Machine-learning estimates for real and hypothetical materials

Q: What does ML-r2SCAN give for NiAuZn4 (space group C2/m, No. 12)?
A: The cohesive energy is 2.46 eV/atom.

Task: estimate the ML-r2SCAN result for LaSn6Cu6 (space group Immm).
Answer: unscreened plasma energy of free electrons 4.94 eV